Surrogate-model predictions for known or invented materials:

With ML-r2SCAN shifted to the HSE06 gap, we obtain for KVF6 (space group P42/mcm) an onset of direct absorption at 1 per μm of 4.95 eV.
With ML-r2SCAN shifted to the HSE06 gap, we obtain for AlF45K7Na7Se7 (space group P312) an onset of direct absorption at 1 per μm of 5.84 eV.